Q: What does ML-r2SCAN+rVV10 with HSE06 band edges give for Ca2PI(10-14) covered by AlP(100), coincidence cell 2?
A: The valence band offset (film relative to the substrate) is -0.30 eV.

Task: estimate the ML-r2SCAN+rVV10 with HSE06 band edges result for I41/amd Mg2NF(001) on R-3m Bi2GeTe4(0001).
Answer: valence band offset (film relative to the substrate) -0.07 eV

Task: estimate the ML-r2SCAN+rVV10 with HSE06 band edges result for ZnGa2Te4(001) covered by In6S7(001), coincidence cell 2.
Answer: valence band offset (film relative to the substrate) 0.00 eV

Task: estimate the ML-r2SCAN+rVV10 with HSE06 band edges result for Na2Te(111) covered by AgI(110).
Answer: valence band offset (film relative to the substrate) -0.23 eV

Q: What does ML-r2SCAN+rVV10 with HSE06 band edges give for SnSe(100) [Pnma] covered by TlF(100)?
A: The valence band offset (film relative to the substrate) is -1.57 eV.

Task: estimate the ML-r2SCAN+rVV10 with HSE06 band edges result for SmSI(0001) covered by InS(010) (remark: 4f levels left out).
Answer: valence band offset (film relative to the substrate) -0.26 eV

Q: What does ML-r2SCAN+rVV10 with HSE06 band edges give for trigonal Pr2O3(01-11) covered by B6As(0001) (remark: 4f levels left out)?
A: The valence band offset (film relative to the substrate) is 1.66 eV.

Task: estimate the ML-r2SCAN+rVV10 with HSE06 band edges result for CuInSe2(110) covered by Cs2Se3(110), coincidence cell 2.
Answer: valence band offset (film relative to the substrate) -0.22 eV